Estimates, from a fitted model

For each compound: ML-estimated Debye temperature [K]; ML-estimated thermal conductivity [W m⁻¹ K⁻¹]
Sc5Pd3: 270, 14
PrAl4Ge2Rh: 370, 16
Lu2MnGa2Se7: 210, 1.1
FeHg6: 98, 9
CuNi2S2: 320, 11
TbAl2SiC: 460, 30
SnCdPbSe: 150, 1.0
Ce3Pt4O6: 280, 3.7
LaSrHgO4: 280, 1.4
LiB2IrO6: 490, 6.7
Ho2ZnBi5: 150, 13
Ta33Al8Cr17Fe17Co17Cu8: 380, 5.4
Sr0.85Ca0.15Rh2: 250, 17
InPd2: 240, 39
SrNd2NiO5: 370, 2.4
Ba0.92Ni4Sb3.9Sn8.1: 260, 19